Estimated by a model fitted to DFT

According to ML-estimated HSE06, a Ga_i interstitial beside a germanium atom occupying a gallium site in wurtzite GaN has a binding energy with the Fermi level at the valence band's top of -1.53 eV.

At the estimated HSE06 level, N at an O site next to a Sn atom occupying a Hf site in monoclinic HfO2 shows a binding energy of the +2 complex of 0.39 eV.

According to ML-estimated DFT-HSE06, the complex formed by vanadium at the Si position and Cd at the C position in 4H-SiC (#186) has a complex binding energy (positive if bound) for (Cd(C)-vanadium(Si))⁰ from Cd(C)⁰ + vanadium(Si)⁰ of 1.84 eV.

According to ML-estimated HSE06, a Sr atom occupying an Al site beside a Sn_Al substitution in alpha-Al2O3 (R-3c) has a binding energy for Sn_Al(+1) + Sr_Al(+1) → Sn_Al–Sr_Al(+2) of 0.01 eV.

According to surrogate HSE06, the 1NN complex of substitutional Mn on the Ga site with the Si_Ga substitutional defect in β-Ga2O3 has a binding energy of the pair in charge state +2 of -0.28 eV.

According to ML-predicted HSE06, the Ag_Zn substitutional defect immediately neighbouring a single O vacancy in wurtzite ZnO has a binding energy (positive if they attract) (Ag_Zn(0) + v_O(+2) → Ag_Zn–v_O(+2)) of 0.74 eV.

At the ML-predicted HSE06 level, an antimony atom occupying a silicon site beside a Ge_Si substitution in low quartz (SiO2) shows a stabilization energy of the pair in Ge_Si(-1) + Sb_Si(-1) → Ge_Si–Sb_Si(-2) of -0.22 eV.

At the ML-HSE06 level, a scandium atom occupying an aluminum site next to interstitial carbon in wurtzite AlN shows a fixed-charge binding energy for Sc_Al(0) + C_i(0) → Sc_Al–C_i(0) of 0.54 eV.